Properties predicted by machine learning for known or invented materials.

Calculations on Al1 Mn1 Zn2 (P4/mmm) with ML-DFT-r2SCAN yield an ε″ (interband, 1 eV) of 19.7.
Calculations on Ba1 Ge2 Mn2 O10 Ti1 (P2_1/m) with ML-r2SCAN+U yield a paramagnetic Curie–Weiss temperature of -16 K.
With ML-DFT-r2SCAN, we obtain for Au19 Mg1 Sb7 Si7 Zn1 (R-3m) an atomisation energy per atom including spin-orbit effects of 3.49 eV atom⁻¹.
Calculations on Ca2Fe7O18 (P-1) with ML-r2SCAN+U yield an estimated dE_g^dir/d ln V of 0.55 eV.
With ML-r2SCAN+rVV10, we obtain for Fd-3m TiW(100) [bcc (100)]/I4/mcm Cr5B3(112) a shortest interatomic distance across the interface of 2.15 Å.
Calculations on Al2 Ca1 Se4 (C2) with ML-DFT-r2SCAN yield a B/G ratio of 1.85.
With ML-r2SCAN+rVV10, we obtain for C6H15N3ONb2 (P-3) an electron density-of-states effective mass of 12.2 m0.
Calculations on Cd2 La5 O2 Sb4 (C2/m) with ML-r2SCAN+rVV10 yield an atomisation energy per atom including spin-orbit effects of 4.89 eV atom⁻¹.